Rough figures, taken from calculations and perturbed at random.

Here the hole injection barrier for Fm-3m ZrN(100) on Pa-3 ZnSe2(100) (remark: this method failed a lab check: a barrier's change between two metals on one substrate) is given by approximate r²SCAN+rVV10 with HSE06 band edges as about 0.02 eV.
When Al on Ga's site next to Sn on Ga's site in wurtzite GaN (P63mc) is treated with approximate HSE, the pair binding energy (neutral pair from neutral constituents, positive if bound) is about 0.0 eV.
With exchange and correlation described by approximate HSE, the energy at the P site in bulk In0.5Al0.5P relative to the main interface site for Te in place of P at the interface of In0.5Al0.5P on In0.5Ga0.5P(001) (1.55×10¹⁴ per cm²) is about 0.1 eV.
Estimated VBM of ZrSe3 relative to SrMg2As2 for a monoclinic ZrSe3(001)/trigonal SrMg2As2(0001) stack (approximate r²SCAN+rVV10 with HSE06 band edges): about -0.07 eV.
For the O interstitial at the interface between Si0.5Ge0.5 and the Si(001) substrate (1.69×10¹⁴ atoms/cm²) (remark: the alloy is an ordered stand-in), the approximate HSE E(impurity at interface) − E(impurity in bulk Si) is about -0.10 eV.
Density functional theory with approximate r²SCAN+rVV10 with HSE06 band edges puts the CBM of SiSe2 relative to Bi2Te3 for an orthorhombic SiSe2(100)/rhombohedral Bi2Te3(0001) stack at 1.1 eV.
With exchange and correlation described by approximate HSE, the metastable transition level (3+/4+) above E_v for C on O's site next to Si on Hf's site in HfO2 (Pca21) is about 2.93 eV.
With approximate HSE, the pair binding energy (E_F at midgap, positive if bound) for the (Si_La + V_O) complex in hexagonal La2O3 (P-3m1) is 0.34 eV.
